Surrogate-model predictions

ML-predicted r2SCAN+rVV10 run on Ba2BiSbO6(01-12) with a Ni2In3(01-11) overlayer (remark: this method failed a lab check: work of separation) finished: work of separation = 0.72 J m⁻²
ML-predicted r2SCAN+rVV10 run on Yb(100) with a PdGe(011) overlayer finished: work of separation = 2.6 J m⁻²
ML-predicted r2SCAN+rVV10 run on R-3m Ti5Al2C3(0001) on Cmcm CaSO4(001) (remark: this method failed a lab check: work of separation) finished: work of separation = 0.92 J m⁻²
ML-predicted r2SCAN+rVV10 run on Gd2BiO2(001) with a Pd(110) overlayer finished: work of separation = 3.81 J m⁻²
ML-predicted r2SCAN+rVV10 run on Ca4Sb2O(001) with a Cr2AlC(0001) overlayer (remark: this method failed a lab check: work of separation) finished: work of separation = 1.69 J m⁻²
ML-predicted r2SCAN+rVV10 run on TiRu(110) with a SrAg5(10-10) overlayer finished: work of separation = 2.51 J m⁻²
ML-predicted r2SCAN+rVV10 run on AlN(10-10) with a CaCrO4(100) overlayer finished: work of separation = 0.94 J m⁻²
ML-predicted r2SCAN+rVV10 run on Li2PdO2(001) with a Pt2B(0001) overlayer (remark: this method failed a lab check: work of separation) finished: work of separation = 0.97 J m⁻²
ML-predicted r2SCAN+rVV10 run on SrAl4O7(110) with a Ti(10-10) overlayer (remark: this method failed a lab check: work of separation) finished: work of separation = 2.39 J m⁻²
ML-predicted r2SCAN+rVV10 run on Ba3MgNb2O9(10-12) with a CaSe(100) overlayer finished: work of separation = 0.89 J m⁻²
ML-predicted r2SCAN+rVV10 run on PbTe(110) with a CuS(0001) overlayer (remark: this method failed a lab check: work of separation) finished: work of separation = 0.8 J m⁻²
ML-predicted r2SCAN+rVV10 run on R-3m Bi2Te3(0001) on P-3c1 Mg4Ta2O9(0001) finished: work of separation = 0.38 J m⁻²
ML-predicted r2SCAN+rVV10 run on Ru7B3(10-10) with a Nb3Ge(100) overlayer finished: work of separation = 5.29 J m⁻²
ML-predicted r2SCAN+rVV10 run on TaSb2(001) with a TiAl3(112) overlayer finished: work of separation = 3.1 J m⁻²
ML-predicted r2SCAN+rVV10 run on Fm-3m Ir(111) on P4/nmm InBi(102) finished: work of separation = 2.36 J m⁻²
ML-predicted r2SCAN+rVV10 run on B6O(01-12) with a HfW2(100) overlayer (remark: this method failed a lab check: work of separation) finished: work of separation = 4.85 J m⁻²